Neural-network predictions for materials that may not exist (not simulated directly)

crystal  symmetry  system  functional  result
Ba4Ti3O10  Cmce  at 300 K  ML-r2SCAN+U  lattice thermal diffusivity α$_L$ 0.8 mm²/s
CaGePdPt$_2$  P-3, No. 147  -  ML-r2SCAN  ε$_2$ at 3 eV excluding the intraband (Drude) term 11
ZnCoCO4  P4122  at 300 K  ML-r2SCAN+U  heat-capacity-weighted phonon–phonon linewidth in per cent of frequency 2.5
Na3Ac2Be12In2As3O27  Cmme  -  ML-HSE06  estimated direct band gap with SOC 5.0 eV